Within ML-r²SCAN+rVV10, CuZn(110)/Ta₂Si(112) (remark: this method failed a lab check) is found to have a W_sep of 3.34 J/m2.
Within ML-r²SCAN+rVV10, Be(0001)/Li₃PO₄(010) (remark: this method failed a lab check) is found to have a W_sep of 0.45 J/m2.
Within ML-r²SCAN+rVV10, CoAl(110)/TaC(001) (remark: this method failed a lab check) is found to have a W_sep of 2.77 J/m2.
Cd(0001)/SrF₂(111) was studied in ML-r²SCAN+rVV10 (remark: this method failed a lab check), where its W_sep equals 0.35 J/m2.
Rh(111)/Ti-terminated CaTiO₃(010) was studied in ML-r²SCAN+rVV10 (remark: this method failed a lab check), where its W_sep equals 1.66 J/m2.
Within ML-r²SCAN+rVV10, Fe(110)/baddeleyite-type ZrO₂(001) (remark: this method failed a lab check) is found to have a W_sep of 1.93 J/m2.
Within ML-r²SCAN+rVV10, Rh(001) on Mo2C(110) (ζ-Fe2N structure) (remark: this method failed a lab check) is found to have a W_sep of 4.96 J/m2.
Sn(100)/MgCO₃(101̄4) was studied in ML-r²SCAN+rVV10 (remark: this method failed a lab check), where its W_sep equals 0.33 J/m2.
W(110)/B-terminated MoB₂(0001) was studied in ML-r²SCAN+rVV10 (remark: this method failed a lab check), where its W_sep equals 5.40 J/m2.
Cu(111)/MgSiN₂(100) was studied in ML-r²SCAN+rVV10 (remark: this method failed a lab check), where its W_sep equals 1.88 J/m2.
Nb(110)/BeO(101̄0) was studied in ML-r²SCAN+rVV10 (remark: this method failed a lab check), where its W_sep equals 1.08 J/m2.
RuAl(110) on Ta2Si(112) (CuAl2 structure) was studied in ML-r²SCAN+rVV10 (remark: this method failed a lab check), where its W_sep equals 4.34 J/m2.
Within ML-r²SCAN+rVV10, Zn(0001) on TaC(110) (rock salt structure) (remark: this method failed a lab check) is found to have a W_sep of 2.78 J/m2.
Al(111)/VSi-terminated V₃Si(001) was studied in ML-r²SCAN+rVV10 (remark: this method failed a lab check), where its W_sep equals 3.32 J/m2.
Al(111)/CaTiO₃(100) was studied in ML-r²SCAN+rVV10 (remark: this method failed a lab check), where its W_sep equals 1.17 J/m2.
Within ML-r²SCAN+rVV10, Co(0001)/ZrSi(210) (remark: this method failed a lab check) is found to have a W_sep of 3.51 J/m2.